Estimates for ideal, clean interfaces

cubic Nb$_3$Sn(111)/orthorhombic TiSi(001); surrogate r²SCAN+rVV10; ideal work of separation 3.54 J m⁻²
trigonal Ta$_2$C(0001)/hexagonal Y$_5$Si$_3$(0001); surrogate r²SCAN+rVV10; ideal work of separation 3.6 J m⁻²
cubic Cr(110)/tetragonal Pb$_2$ZrTiO$_6$(100) [perovskite (110)]; surrogate r²SCAN+rVV10 (remark: this method failed a lab check: work of separation); ideal work of separation 2.54 J m⁻²
P63/mmc Cr2AlC(0001) on Fm-3m Co2FeAl(110); surrogate r²SCAN+rVV10; ideal work of separation 5.26 J m⁻²
tetragonal CuAl$_2$(110)/cubic Co(110); surrogate r²SCAN+rVV10; ideal work of separation 4.04 J m⁻²
Ir(001) coating on Mo-ended Mo$_2$B(001) (CuAl2 structure); surrogate r²SCAN+rVV10 (remark: this method has passed no lab check, and failed one on pairs that react); ideal work of separation 6.32 J m⁻²
hexagonal Mg(0001)/hexagonal CoSn(10$\bar{1}$0); surrogate r²SCAN+rVV10; ideal work of separation 2.18 J m⁻²
trigonal Sm$_2$O$_2$Se(01$\bar{1}$1)/rhombohedral NaErS$_2$(10$\bar{1}$4); surrogate r²SCAN+rVV10; ideal work of separation 0.97 J m⁻²
trigonal Ni$_2$In$_3$(01$\bar{1}$1)/orthorhombic CuSe$_2$(101); surrogate r²SCAN+rVV10; ideal work of separation 1.28 J m⁻²
orthorhombic InGaN$_2$(100) [wurtzite (11-20)]/orthorhombic FeAs$_2$(010); surrogate r²SCAN+rVV10; ideal work of separation 1.67 J m⁻²
tetragonal V$_5$Si$_3$(110)/tetragonal Ta$_4$N$_5$(001); surrogate r²SCAN+rVV10; ideal work of separation 3.34 J m⁻²
tetragonal CrO$_2$(110)/rhombohedral CuGaO$_2$(01$\bar{1}$2); surrogate r²SCAN+rVV10 (remark: this method failed a lab check: work of separation); ideal work of separation 1.45 J m⁻²
cubic InTe(111)/tetragonal NbP(101); surrogate r²SCAN+rVV10; ideal work of separation 1.44 J m⁻²
rhombohedral Mo$_3$Te$_4$(01$\bar{1}$2)/rhombohedral CaCN$_2$(01$\bar{1}$2); surrogate r²SCAN+rVV10 (remark: this method failed a lab check: work of separation); ideal work of separation 0.38 J m⁻²
cubic HfIr$_3$(111)/trigonal Tm$_2$O$_2$S(0001); surrogate r²SCAN+rVV10 (remark: this method failed a lab check: work of separation); ideal work of separation 2.07 J m⁻²
cubic ErMg(100)/orthorhombic BiTi$_8$O$_7$(010); surrogate r²SCAN+rVV10; ideal work of separation 2.52 J m⁻²